ML-r2SCAN predicts that Ti2NbMo in P42/mnm has a ρ_calc of 6.95 g/cm³.
ML-r2SCAN gives hexagonal LaMoP (lanthanum molybdenum phosphide) in P6̄2m a bulk-to-shear modulus ratio of 2.08.